# Neural-network predictions for known or invented materials (not calculations)

We ran ML-r2SCAN on CsLi2AuS3 [Pnma, orthorhombic] and found that its reflectance below the gap is 0.13.